{"formula": "TiPd3Al", "sg": "C2/c", "xc": "ML-DFT (r2SCAN)", "daylight transmittance of a 10 nm film [%]": 22.7}
{"formula": "Ti3Pt4", "sg": "R-3", "xc": "ML-DFT (r2SCAN)", "daylight transmittance of a 10 nm film [%]": 20.8}
{"formula": "Ca4PdPt2Ag", "sg": "R-3m", "xc": "ML-DFT (r2SCAN)", "daylight transmittance of a 10 nm film [%]": 38.5}
{"formula": "CaTePt4Zn2", "sg": "P-6m2", "xc": "ML-DFT (r2SCAN)", "daylight transmittance of a 10 nm film [%]": 29.7}
{"formula": "BiHfZn17", "sg": "R3m", "xc": "ML-DFT (r2SCAN)", "daylight transmittance of a 10 nm film [%]": 10.4}
{"formula": "Sr2ZnTe4AuF3", "sg": "C2/m", "xc": "ML-r2SCAN+rVV10", "daylight transmittance of a 10 nm film [%]": 53.3}
{"formula": "Au3GaSc", "sg": "P21/m", "xc": "ML-DFT (r2SCAN)", "daylight transmittance of a 10 nm film [%]": 23.3}
{"formula": "TiSn4", "sg": "Ibam", "xc": "ML-r2SCAN+rVV10", "daylight transmittance of a 10 nm film [%]": 13.9}
{"formula": "LaGaPtAl", "sg": "Amm2", "xc": "ML-DFT (r2SCAN)", "daylight transmittance of a 10 nm film [%]": 25.1}
{"formula": "Mg9Ga4Mo6P5Pd6", "sg": "P4/mmm", "xc": "ML-DFT (r2SCAN)", "daylight transmittance of a 10 nm film [%]": 24.3}
{"formula": "CaYPd5Si2", "sg": "P4/mmm", "xc": "ML-DFT (r2SCAN)", "daylight transmittance of a 10 nm film [%]": 26.3}
{"formula": "CaLa2Ni9", "sg": "R-3m", "xc": "ML-DFT (r2SCAN)", "daylight transmittance of a 10 nm film [%]": 21.8}